ML-r2SCAN+rVV10 gives hexagonal YSi2(10-11) deposited on hexagonal Hf5Ge3(10-10) (remark: this method failed a lab check) a work of separation W_sep of 3.08 J m-2.

ML-r2SCAN+rVV10 gives hexagonal K3Sb(0001) deposited on cubic Si(110), fit 3 (remark: this method failed a lab check) a work of separation W_sep of 0.81 J m-2.

ML-r2SCAN+rVV10 predicts that R-3m RbPrSe2(10-11) on I-42d CuGaSe2(110) (remark: this method failed a lab check) has a work of separation W_sep of 0.35 J m-2.

ML-r2SCAN+rVV10 gives cubic CdSe(100) deposited on trigonal CaZn2As2(0001), fit 3 (remark: this method failed a lab check) a work of separation W_sep of 0.71 J m-2.

ML-r2SCAN+rVV10 gives tetragonal Ba2ZnN2(001) deposited on cubic YPd3(100) (remark: this method failed a lab check) a work of separation W_sep of 2.00 J m-2.

ML-r2SCAN+rVV10 predicts that tetragonal Sr2TiO4(001) deposited on hexagonal ZnO(11-20) (remark: this method failed a lab check) has a work of separation W_sep of 1.82 J m-2.

ML-r2SCAN+rVV10 predicts that cubic AlP(111)B deposited on SiC(110) (F-43m) (remark: this method failed a lab check) has a work of separation W_sep of 2.53 J m-2.

ML-r2SCAN+rVV10 predicts that P63/mmc Ti3Al(10-10) on Fm-3m Cu(110) (remark: this method failed a lab check) has a work of separation W_sep of 3.87 J m-2.

ML-r2SCAN+rVV10 gives hexagonal Ti(10-10) deposited on hexagonal Y5Ge3(0001) (remark: this method failed a lab check) a work of separation W_sep of 3.10 J m-2.

ML-r2SCAN+rVV10 gives P63/mmc BN(0001) on R-3c AlF3(01-12) (remark: this method failed a lab check) a work of separation W_sep of 0.19 J m-2.

ML-r2SCAN+rVV10 predicts that cubic Ag(111) deposited on cubic CoCr2O4(110) (remark: this method failed a lab check) has a work of separation W_sep of 1.07 J m-2.

ML-r2SCAN+rVV10 predicts that P-31m Ta2N(11-2-1) on I4/mmm Sr2ZnN2(001) (remark: this method failed a lab check) has a work of separation W_sep of 2.02 J m-2.

ML-r2SCAN+rVV10 predicts that hexagonal AlTi4N3(0001) deposited on cubic K2O(110) (remark: this method failed a lab check) has a work of separation W_sep of 2.09 J m-2.

ML-r2SCAN+rVV10 predicts that Fm-3m MgO(100) on R-3m CuFeO2(01-12) (remark: this method failed a lab check) has a work of separation W_sep of 1.39 J m-2.

ML-r2SCAN+rVV10 predicts that P63/mmc BaAgSb(10-10) on I4/mmm Ba3In2O6(001) (remark: this method failed a lab check) has a work of separation W_sep of 0.61 J m-2.

ML-r2SCAN+rVV10 gives cubic AgCl(100) deposited on cubic Dy2O3(110) (remark: this method failed a lab check) a work of separation W_sep of 1.13 J m-2.